Surrogate-model predictions

ML-predicted HSE06 run on ordered Hf0.5Zr0.5O2 (Pc), La incorporated on the Hf sublattice adjacent to Mn incorporated on the Hf sublattice, ordered alloy phase finished: Eb for Fermi level at the host's own trapped hole's level (positive = bound) = 0.1 eV
ML-predicted HSE06 run on monoclinic HfO2, interstitial Fe atom adjacent to an interstitial H atom finished: Eb for EF at the CBM (positive = bound) = -0.01 eV
estimated HSE06 run on ZnO, In incorporated on the Zn sublattice adjacent to Ta incorporated on the Zn sublattice finished: Eb for EF at the CBM (positive = bound) = -0.4 eV
estimated HSE06 run on α-quartz SiO2 (P3221), B incorporated on the Si sublattice adjacent to Be incorporated on the Si sublattice finished: Eb for B_Si^{×} + Be_Si^{•} -> (B_Si-Be_Si)^{•} (positive = bound) = 1.58 eV
surrogate HSE06 run on GaN, As incorporated on the N sublattice adjacent to F incorporated on the N sublattice finished: Eb for EF at midgap (positive = bound) = 0.21 eV